GaMn on amorphous Al2O3
functional: ML-r2SCAN meta-GGA
remark: a learned potential made the glass
unrelaxed work of separation: 0.58 J/m^2

largely disordered MgZn electrode on a-ZrO2
functional: ML-r2SCAN meta-GGA
remark: a learned potential made the glass
unrelaxed work of separation: 2.39 J/m^2

Y3Ti electrode on a-SiO2
functional: ML-r2SCAN meta-GGA
remark: a learned potential made the glass
unrelaxed work of separation: 3.59 J/m^2

Pt3Hf electrode on a-Al2O3
functional: ML-r2SCAN meta-GGA
remark: a learned potential made the glass
unrelaxed work of separation: 1.68 J/m^2

largely disordered Al on amorphous ZrO2 with 2 O/nm² between them
functional: ML-r2SCAN meta-GGA
remark: a learned potential made the glass
unrelaxed work of separation: 2.92 J/m^2

AuRe electrode on a-ZrO2
functional: ML-r2SCAN meta-GGA
remark: a learned potential made the glass
unrelaxed work of separation: 0.62 J/m^2

LuNi electrode on a-SiO2
functional: ML-r2SCAN meta-GGA
remark: a learned potential made the glass
unrelaxed work of separation: 2.19 J/m^2

Mo3W electrode on a-HfO2, with 4.5 interfacial O atoms per nm²
functional: ML-r2SCAN meta-GGA
remark: a learned potential made the glass
unrelaxed work of separation: 3.14 J/m^2

RuNb on amorphous SiO2
functional: ML-r2SCAN meta-GGA
remark: a learned potential made the glass
unrelaxed work of separation: 1.68 J/m^2

crystalline Zr3Mo on amorphous Al2O3 with 4.5 O/nm² between them
functional: ML-r2SCAN meta-GGA
remark: a learned potential made the glass
unrelaxed work of separation: 2.83 J/m^2

Ba3V electrode on a-ZrO2
functional: ML-r2SCAN meta-GGA
remark: a learned potential made the glass
unrelaxed work of separation: 3.06 J/m^2

BiTa electrode on a-HfO2, with 7 interfacial O atoms per nm²
functional: ML-r2SCAN meta-GGA
remark: a learned potential made the glass
unrelaxed work of separation: 2.21 J/m^2

Mo3Zr electrode on a-Al2O3, with 7 interfacial O atoms per nm²
functional: ML-r2SCAN meta-GGA
remark: a learned potential made the glass
unrelaxed work of separation: 2.41 J/m^2

crystalline Ni3PtC4 on amorphous HfSiO4 with 2 O/nm² between them
functional: ML-r2SCAN meta-GGA
remark: a learned potential made the glass
unrelaxed work of separation: 1.44 J/m^2

PbGa electrode on a-ZrO2
functional: ML-r2SCAN meta-GGA
remark: a learned potential made the glass
unrelaxed work of separation: 0.40 J/m^2

triiron aluminide electrode on a-ZrO2
functional: ML-r2SCAN meta-GGA
remark: a learned potential made the glass
unrelaxed work of separation: 2.31 J/m^2

Zr3Si electrode on a-ZrO2
functional: ML-r2SCAN meta-GGA
remark: a learned potential made the glass
unrelaxed work of separation: 3.77 J/m^2

crystalline W3Ir electrode on a-Al2O3
functional: ML-r2SCAN meta-GGA
remark: a learned potential made the glass
unrelaxed work of separation: 2.58 J/m^2

crystalline Hf3Ga on amorphous HfO2 with 2 O/nm² between them
functional: ML-r2SCAN meta-GGA
remark: a learned potential made the glass
unrelaxed work of separation: 3.85 J/m^2

Ru3Pt electrode on a-ZrO2
functional: ML-r2SCAN meta-GGA
remark: a learned potential made the glass
unrelaxed work of separation: 1.96 J/m^2

crystalline Ti3MoNb4 electrode on a-Al2O3, with 4.5 interfacial O atoms per nm²
functional: ML-r2SCAN meta-GGA
remark: a learned potential made the glass
unrelaxed work of separation: 2.36 J/m^2

Sb3Sr electrode on a-ZrO2
functional: ML-r2SCAN meta-GGA
remark: a learned potential made the glass
unrelaxed work of separation: 1.26 J/m^2

largely disordered LaRu electrode on a-HfSiO4
functional: ML-r2SCAN meta-GGA
remark: a learned potential made the glass
unrelaxed work of separation: 2.66 J/m^2

Tc3Ta electrode on a-HfO2
functional: ML-r2SCAN meta-GGA
remark: a learned potential made the glass
unrelaxed work of separation: 2.79 J/m^2

Tc3Ru on amorphous ZrO2
functional: ML-r2SCAN meta-GGA
remark: a learned potential made the glass
unrelaxed work of separation: 2.60 J/m^2

largely disordered TcZr electrode on a-ZrO2, with 2 interfacial O atoms per nm²
functional: ML-r2SCAN meta-GGA
remark: a learned potential made the glass
unrelaxed work of separation: 4.25 J/m^2

Fe3W electrode on a-HfO2
functional: ML-r2SCAN meta-GGA
remark: a learned potential made the glass
unrelaxed work of separation: 2.55 J/m^2

crystalline V3WN4 electrode on a-ZrO2
functional: ML-r2SCAN meta-GGA
remark: a learned potential made the glass
unrelaxed work of separation: 2.13 J/m^2

Ga3Be electrode on a-SiO2
functional: ML-r2SCAN meta-GGA
remark: a learned potential made the glass
unrelaxed work of separation: 0.40 J/m^2

Pt3Hf electrode on a-HfO2
functional: ML-r2SCAN meta-GGA
remark: a learned potential made the glass
unrelaxed work of separation: 2.22 J/m^2

crystalline W3Zr electrode on a-HfO2
functional: ML-r2SCAN meta-GGA
remark: a learned potential made the glass
unrelaxed work of separation: 3.49 J/m^2

crystalline scandium electrode on a-Al2O3
functional: ML-r2SCAN meta-GGA
remark: a learned potential made the glass
unrelaxed work of separation: 4.69 J/m^2